Surrogate-model predictions

The K interstitial in charge state +1 in CaF2 (fluorite-type) was studied in ML-r2SCAN, where its energy barrier for diffusion (excluding formation) equals 2.05 eV.

Within surrogate HSE06, substitutional Lu on the Si sublattice diffusing with a Si vacancy in the +3 charge state in SiC (P63mc) (4H) is found to have a rate-limiting migration barrier of 5.37 eV.

Te(i) with charge +6 in TiO2 (anatase) was studied in ML-r2SCAN, where its rate-limiting migration barrier equals 2.54 eV.